Ba1 Nb1 O6 Ta1 in P1 by ML-DFT-r2SCAN (remark: without LO-TO splitting) => top zone-centre optical mode 863 1/cm
Ca1 O1 Te2 Y1 in C2/m by ML-DFT-r2SCAN (remark: without LO-TO splitting) => top zone-centre optical mode 454 1/cm
Cu4 La6 N1 O17 V1 in P21/m by ML-DFT-r2SCAN (remark: without LO-TO splitting) => top zone-centre optical mode 975 1/cm
F6 Ge2 Hg1 in P21/c by ML-r2SCAN+U (remark: without LO-TO splitting) => top zone-centre optical mode 570 1/cm
Al1 Ca1 F14 Li3 Sr3 in R-3m by ML-DFT-r2SCAN (remark: without LO-TO splitting) => top zone-centre optical mode 625 1/cm
F13 O2 V3 in C2 by ML-DFT-r2SCAN (remark: without LO-TO splitting) => top zone-centre optical mode 1248 1/cm
Bi1 Li5 S4 in Immm by ML-DFT-r2SCAN (remark: without LO-TO splitting) => top zone-centre optical mode 395 1/cm
Ba1 Mg1 Sn1 in Pnma by ML-DFT-r2SCAN (remark: without LO-TO splitting) => top zone-centre optical mode 217 1/cm
CdZn3S4 in Pm by ML-DFT-r2SCAN (remark: without LO-TO splitting) => top zone-centre optical mode 336 1/cm
K2Rb4Be3Si3S12 in Pmn21 by ML-DFT-r2SCAN (remark: without LO-TO splitting) => top zone-centre optical mode 691 1/cm
Cd1 Mg6 S4 Te4 Zn1 in P31c by ML-DFT-r2SCAN (remark: without LO-TO splitting) => top zone-centre optical mode 355 1/cm
Tl2Zn(H2As2O7)2·2H2O in P-1 by ML-DFT-r2SCAN (remark: without LO-TO splitting) => top zone-centre optical mode 3531 1/cm
Cr1 Na1 O7 V2 in P2/c by ML-r2SCAN+U (remark: without LO-TO splitting) => top zone-centre optical mode 982 1/cm
Ca9 La6 P22 Sc2 in Fdd2 by ML-DFT-r2SCAN (remark: without LO-TO splitting) => top zone-centre optical mode 448 1/cm
LaY4Ga8Ru3Rh3 in P4/mmm by ML-DFT-r2SCAN (remark: without LO-TO splitting) => top zone-centre optical mode 261 1/cm
Hf3 O12 Sn4 Ti1 in Pm by ML-DFT-HSE06 (remark: without LO-TO splitting) => top zone-centre optical mode 786 1/cm
Zr6CoAl2 in P-62m by ML-DFT-r2SCAN (remark: without LO-TO splitting) => top zone-centre optical mode 269 1/cm
CsKAgNbS4 in C2/c by ML-r2SCAN+rVV10 (remark: without LO-TO splitting) => top zone-centre optical mode 443 1/cm
Cu1 F6 Fe1 Mg1 in C2/c by ML-r2SCAN+U (remark: without LO-TO splitting) => top zone-centre optical mode 524 1/cm
Ag2 Ca1 Mn1 Nb2 O8 in P-3 by ML-r2SCAN+U (remark: without LO-TO splitting) => top zone-centre optical mode 847 1/cm
Bi3 H3 O18 Po4 Se2 in P21 by ML-DFT-r2SCAN (remark: without LO-TO splitting) => top zone-centre optical mode 3127 1/cm
Co2 Ir5 Sn11 in Fm-3m by ML-DFT-r2SCAN (remark: without LO-TO splitting) => top zone-centre optical mode 212 1/cm
Ba2 Ga1 Ge1 P1 in P21/m by ML-r2SCAN+rVV10 (remark: without LO-TO splitting) => top zone-centre optical mode 357 1/cm
TiPd3 in Pm-3m by ML-DFT-r2SCAN (remark: without LO-TO splitting) => top zone-centre optical mode 211 1/cm
Ca3 O4 Zn1 in Cmmm by ML-r2SCAN0 (remark: without LO-TO splitting) => top zone-centre optical mode 541 1/cm
Hf1 La1 O6 Ta1 in Pna21 by ML-DFT-HSE06 (remark: without LO-TO splitting) => top zone-centre optical mode 859 1/cm
Ba3La4O9 in R3 by ML-DFT-r2SCAN (remark: without LO-TO splitting) => top zone-centre optical mode 579 1/cm
Cd2 Se1 Te1 in P-4m2 by ML-HSEsol (remark: without LO-TO splitting) => top zone-centre optical mode 174 1/cm
Bi1 Co3 O8 in I4/mmm by ML-r2SCAN+U (remark: without LO-TO splitting) => top zone-centre optical mode 716 1/cm
BiCdO2Cl in I4/mmm by ML-DFT-HSE06 (remark: without LO-TO splitting) => top zone-centre optical mode 560 1/cm
O5 Sr2 W1 in Ama2 by ML-DFT-r2SCAN (remark: without LO-TO splitting) => top zone-centre optical mode 887 1/cm
Pt1 S3 Y4 in Cmmm by ML-r2SCAN+rVV10 (remark: without LO-TO splitting) => top zone-centre optical mode 281 1/cm